Output of a DFT surrogate for possibly hypothetical materials.

Formula  Functional  Remark  n-type Schottky barrier [eV]
monolayer ZrS₂ supported on NbSe₂  ML-r2SCAN+rVV10 with HSE06 band edges  this method failed a lab check  0.7
Ta(110) on top of LaAlO₃(101̄4) (rhombohedral perovskite structure)  ML-r2SCAN+rVV10 with HSE06 band edges  -  1.1